ML estimates for possibly hypothetical materials (not calculations):

With an ML model of the study of adsorption in HSE06 (starting from r2SCAN's structures), we obtain for the (112̄3) surface of Ru₄RhGaAl₄ (R3m) a hybrid-DFT (HSE06) adsorption energy for *H of -0.8 eV.